Surrogate-model predictions

calcium fluoride in Fm-3m, Na_Ca–Cu_i complex by ML-predicted HSE (remark: shallow levels aren't counted) -> transition level below conduction band (0/-2) 1.08 eV
monoclinic ZrO2 in P21/c, Zr on O's site next to interstitial Mn by surrogate HSE (remark: shallow levels aren't counted) -> transition level below conduction band (+3/+2) 1.93 eV